Surrogate-model predictions

{"formula": "Pd(111) on SrHfO3(001) (orthorhombic perovskite structure)", "xc": "ML-r2SCAN+rVV10", "remark": "this method failed a lab check: a work of adhesion's change between two substrates", "interface separation energy [J/m²]": 1.4}